Machine-learning estimates, not calculations

Task: estimate the surrogate r2SCAN+rVV10 result for BaSnF₆(01-12) deposited on TbN(100).
Answer: W$_{sep}$ 1.1 J/m2

Q: What does surrogate r2SCAN+rVV10 give for tetragonal PdHg(111)/trigonal HfS$_{2}$(0001) (remark: this method failed a lab check: work of separation)?
A: The W$_{sep}$ is 0.8 J/m2.